amorphous SiO2/HfO2 with an oxide layer of 75% Ti and 25% Zr by ML-r2SCAN meta-GGA (remark: a learned potential made the glass; this method failed a lab check; the HfO2 is largely crystalline) => threshold voltage shift -0.066 V
a-SiO₂/a-HfO₂ heterostructure with a ternary oxide interlayer of 50 cation% Ti and 50 cation% U by ML-r2SCAN meta-GGA (remark: a learned potential made the glass; this method failed a lab check; the HfO2 is largely crystalline) => threshold voltage shift -0.208 V